# Learned estimates of DFT results (not first-principles results)

- CdAl₄P₄Se [R3m, rhombohedral], Se_P center: ML-r2SCAN+rVV10 with HSE06 band edges (remark: further charges may be stable) E_CBM - E(1+/0) 0.02 eV
- AgIn3P2Se2 [P-4m2], Sr on Ag's site: ML-hybrid DFT (HSE06) (remark: further charges may be stable) E_CBM - E(1+/0) 0.01 eV